# A fitted model's guesses for known or invented materials (not calculations)

ML-r2SCAN with HSE06 band edges gives the point defect Tb_Zn in Zn₂GaO₂N [Cmc2₁] (remark: further charges may be stable; 4f levels left out) a (+1/0) donor level above the valence band of 2.62 eV.
ML-r2SCAN+D3 predicts that melt-quenched amorphous Si₀.₁Se₀.₈₅S₀.₀₅ (remark: a learned potential made the glass) has a formation energy per atom (ΔEf) of -0.05 eV/atom.
ML-r2SCAN+rVV10 gives C₃₀Na₄₀Br₂O₂S₂ [P1̄] an enthalpy of formation of -0.20 eV/atom.
ML-r2SCAN predicts that Cu₂Cr₃RhSe₈ [R3̄m] has an ωp of 1.89 eV.
ML-r2SCAN+rVV10 gives melt-quenched amorphous niobium yttrium aluminum strontium oxynitride (Y/(Nb+Y+Al+Sr) = 0.31, Al/(Nb+Y+Al+Sr) = 0.25, Sr/(Nb+Y+Al+Sr) = 0.1, N/(N+O) = 0.2) (remark: a learned potential made the glass) a formation energy per atom (E_form) of -2.97 eV/atom.
ML-r2SCAN predicts that the (001) surface of ScNiRh2B [P4/mmm] has a work function of 3.95 eV.
ML-HSE06 + spin-orbit coupling gives an In₀.₉₃₇₅Al₀.₀₆₂₅As₀.₈₇₅Sb₀.₁₂₅/Hg₀.₁₂₅Cd₀.₈₇₅S₀.₀₆₂₅Se₀.₈₇₅Te₀.₀₆₂₅ heterostructure, coherently strained to (001)-oriented GaSb (remark: this method failed a lab check) a VBO (first layer relative to the second layer) of 0.70 eV.
ML-r2SCAN+rVV10 predicts that TeS₃ [P3₁21] has an enthalpy of formation of 0.08 eV/atom.
ML-r2SCAN gives CaBiO(PO₄) [P2₁/c] an enthalpy of formation of -2.51 eV/atom.
ML-r2SCAN gives Mg₃In [Pm3̄m] (remark: without LO-TO splitting) a highest-frequency Γ mode without LO–TO splitting of 243 cm⁻¹.
ML-r2SCAN gives Ca₂Pt₃Sn₅ [Pnma] a shear modulus of 37.0 GPa.
ML-GW (G0W0@r2SCAN) predicts that BaLaScZrO₆ [P1̄] has a predicted band gap Eg of 5.98 eV.